Calculated results with some random noise added

Compound; Space group; System; Method; Remark; Result
GaN; -; gallium monovacancy paired with a substitutional scandium impurity at the gallium site (V_Ga–Sc_Ga); approximate HSE06; Sc_Ga–v_Ga can rearrange into a lower defect; E_bind (positive if bound) for Fermi energy at the conduction band edge 0.32 eV
HfO4Zr; Pc; oxygen monovacancy paired with a substitutional nitrogen impurity at the oxygen site (V_O–N_O), chemically ordered alloy; approximate HSE06; a level of N_O–v_O may be missing; Ec − ε(-/2-) 0.34 eV
ferroelectric orthorhombic HfO2; -; substitutional strontium impurity at the hafnium site paired with a substitutional silicon impurity at the hafnium site (Sr_Hf–Si_Hf); approximate HSE06; the host may rearrange around Si_Hf–Sr_Hf(0); E_bind (positive if bound) for neutral pair from neutral constituents 1.78 eV
β-Ga2O3; -; oxygen monovacancy paired with a substitutional zinc impurity at the gallium site (V_O–Zn_Ga); approximate HSE06; -; E_bind (positive if bound) for Zn_Ga⁻ + V_O⁰ → (Zn_Ga–V_O)⁻ 0.56 eV
Al2O3; R-3c; Ca migration by the vacancy mechanism, corundum, on Al's site, paired with a vacancy of Al, charge -4; approximate r2SCAN; "2 of the search's elastic bands or relaxations gave no result, which could hide a lower path; The guest and the vacancy have formal charges of one sign, so they may repel, and be kept together only by the definition"; 2D migration barrier in the (0 0 1) plane 2.81 eV
monoclinic O2Zr; -; substitutional niobium impurity at the zirconium site paired with a substitutional chlorine impurity at the oxygen site (Nb_Zr–Cl_O); approximate HSE06; -; E_bind (positive if bound) for Fermi energy at the conduction band edge 0.48 eV